{"formula": "NbFe₂Pt₃", "sg": "P4/mmm, No. 123", "case": "Vac_Fe (q = 0), Fe-rich conditions", "xc": "ML-r2SCAN meta-GGA", "E_f (unrelaxed) [eV]": 1.40}
{"formula": "BaMg₇P₃₂", "sg": "Pm, No. 6", "case": "Vac_P (q = 0), P-rich conditions", "xc": "ML-r2SCAN meta-GGA", "E_f (unrelaxed) [eV]": 1.96}
{"formula": "HfTaCo", "sg": "Ima2, No. 46", "case": "Vac_Co (q = 0), Co-rich conditions", "xc": "ML-r2SCAN meta-GGA", "E_f (unrelaxed) [eV]": 2.11}
{"formula": "MgCuO₂", "sg": "P4/mmm, No. 123", "case": "Vac_Cu (q = 0), Cu-rich conditions", "xc": "ML-r2SCAN meta-GGA", "E_f (unrelaxed) [eV]": 2.54}
{"formula": "CsCo₂Al₂", "sg": "I4/mmm, No. 139", "case": "Vac_Co (q = 0), Co-rich conditions", "xc": "ML-r2SCAN meta-GGA", "E_f (unrelaxed) [eV]": 1.06}
{"formula": "W₄NbScO₈", "sg": "Cmmm, No. 65", "case": "Vac_O (q = 0), O-rich conditions", "xc": "ML-r2SCAN meta-GGA", "E_f (unrelaxed) [eV]": 5.5}
{"formula": "KCuSb", "sg": "P6₃/mmc, No. 194", "case": "Vac_Sb (q = 0), Sb-rich conditions", "xc": "ML-r²SCAN+rVV10", "E_f (unrelaxed) [eV]": 2.69}
{"formula": "Nb2CP", "sg": "P63/mmc", "case": "neutral P vacancy, P-rich", "xc": "ML-r2SCAN meta-GGA", "E_f (unrelaxed) [eV]": 2.74}
{"formula": "CaPtGe", "sg": "P2₁3, No. 198", "case": "Vac_Ge (q = 0), Ge-rich conditions", "xc": "ML-r2SCAN meta-GGA", "E_f (unrelaxed) [eV]": 2.98}
{"formula": "Mg₂CoZn", "sg": "Imm2, No. 44", "case": "Vac_Co (q = 0), Co-rich conditions", "xc": "ML-r2SCAN meta-GGA", "E_f (unrelaxed) [eV]": 0.75}
{"formula": "PNiPt₂", "sg": "P4/mmm, No. 123", "case": "Vac_Ni (q = 0), Ni-rich conditions", "xc": "ML-r2SCAN meta-GGA", "E_f (unrelaxed) [eV]": 0.52}
{"formula": "C₂H₆BaN₈O₄", "sg": "C2/c, No. 15", "case": "Vac_H (q = 0), H-rich conditions", "xc": "ML-r²SCAN+rVV10", "E_f (unrelaxed) [eV]": 2.96}
{"formula": "Cu₂HgSnS₄", "sg": "Cmcm, No. 63", "case": "Vac_S (q = 0), S-rich conditions", "xc": "ML-r2SCAN meta-GGA", "E_f (unrelaxed) [eV]": 2.31}
{"formula": "Zn₅InSi₅P₆Ir", "sg": "P4/n, No. 85", "case": "Vac_Ir (q = 0), Ir-rich conditions", "xc": "ML-r2SCAN meta-GGA", "E_f (unrelaxed) [eV]": 3.56}
{"formula": "Pm₄Ac₃Co₂", "sg": "P2/m, No. 10", "case": "Vac_Ac (q = 0), Ac-rich conditions", "xc": "ML-r2SCAN meta-GGA", "E_f (unrelaxed) [eV]": 2.10}
{"formula": "ordered Ca₀.₂Sr₀.₈O", "sg": "P6₃mc, No. 186", "case": "Vac_Sr (q = 0), Sr-rich conditions", "xc": "ML-r2SCAN meta-GGA", "E_f (unrelaxed) [eV]": 9.1}